A fitted model's guesses (not calculations).

Crystal & Space group & Case & Functional & Result \\
\hline
trigonal Ni$_2$Mg$_7$ & P$\bar{3}$1m, No. 162 & - & ML-r²SCAN & universal anisotropy factor A$_U$ 2.57 \\
La3Ti8Cu5MoPd & Pmmm & - & ML-r²SCAN & degree of spin polarization of the current 0 % \\
PbS (100)/CdO (100) junction, fit 2 & - & - & ML-r2SCAN+rVV10 & interface dipole 0.11 eV \\
NbCoIn & Cmcm & - & ML-r²SCAN & total density of states (TDOS) at E$_F$ 0.475 per eV per atom \\
tetragonal Al$_4$TiSr$_5$ & P4/mmm, No. 123 & - & ML-r²SCAN & ω$_p$,min 1.42 eV \\
RbSbH2F8 & C2/m & - & ML-r2SCAN+rVV10 & cohesion energy calculated with SO coupling 3.65 eV per atom \\
monoclinic C$_{13}$H$_{19}$NO & Cc, No. 9 & (010) slab, from the bulk band edges & ML-r²SCAN & E$_{vac}$ − E$_{CBM}$ 1.32 eV \\
tetragonal Ga$_3$Ag$_{12}$As & P4/mmm, No. 123 & - & ML-r²SCAN & predicted SOC-corrected band gap 0.00 eV \\
Ag2Rh3Sb & P-3m1 & - & ML-r²SCAN & interband part of Im ε(ω) at a photon energy of 1.5 eV 22.9 \\
monoclinic Cr$_2$BaS$_7$ & C2/c, No. 15 & - & ML-r²SCAN & electronic band gap at the r2SCAN level without SOC 1.08 eV \\
triclinic In$_2$ZnTe$_2$Se$_2$ & P1, No. 1 & - & ML-r2SCAN+rVV10 and r2SCAN & k²_max (thickness-shear mode) 1.4 % \\
orthorhombic BiLa$_5$Te$_4$ & Immm, No. 71 & - & ML-r2SCAN+rVV10 & electrical resistivity times electron MFP 17.7 ×10⁻¹⁶ Ω m² \\